Note: every value here is a machine-learned estimate of the named method's result; none was calculated or measured. Some random noise has been added.

This section concerns a defect pair of a Br substitutional on O and a Cd substitutional on Sr in tetragonal SrTiO₃, whose binding energy of the complex for neutral pair from neutral constituents (positive means attraction) in estimated HSE06 is about 1.5 eV.
Within estimated HSE06, the binding energy (positive if they attract) (between neutral defects) for a silicon substitutional on antimony next to niobium in an interstitial position in zinc blende GaSb comes to 1.2 eV.
Based on estimated r²SCAN, the work of separation after relaxation for wolframite-structured InTaO4(010) coated with Ag(111), with 13.4 atoms/nm² of hydrogen at the boundary (remark: not checked against measurements) is estimated at about 0.3 J/m2.
This section concerns the interface between Re(0001) and HfO2(101) (tetragonal zirconia type) containing 1.1e15 chlorine atoms per square centimetre (remark: this method failed a lab check: a work of adhesion's change between two substrates), whose impurity-modified work of separation in estimated r2SCAN+rVV10 is 0.86 J/m2.
The estimated r²SCAN functional places the bulk-to-interface segregation energy for one molybdenum atom in an interstitial position at the buried interface of NiSi2-covered Si(110) (remark: an idealized interface) at about -2.83 eV.
Turning to the complex formed by an interstitial vanadium atom and Ge incorporated on the Si sublattice in 4H-carborundum, the estimated HSE06 pair binding energy (energy released on pairing) for neutral pair from neutral constituents amounts to 0.8 eV.
What does estimated HSE06 give for the binding energy for neutral defects (positive if bound) of Be on Ge's site next to interstitial Cu in diamond-cubic Ge (Fd-3m)? 1.6 eV.
Using estimated r²SCAN, we find that the best-site segregation energy (interface minus semiconductor interior) for an interstitial ruthenium atom sitting between the a-TiZrO4 film and the Ge(001) surface (remark: an idealized interface; a learned potential made the glass) is -0.67 eV.
The table lists the estimated r²SCAN best-site segregation energy for the nickel interstitial at the buried interface of Hf3Si2-covered Si(111) (remark: an idealized interface) as -1.38 eV.
Question: For Bi on O's site next to Pt on Si's site in Si2N2O (Cmc21), what is the binding energy (positive if they attract) (between neutral defects) in estimated HSE06? Answer: 3.3 eV.
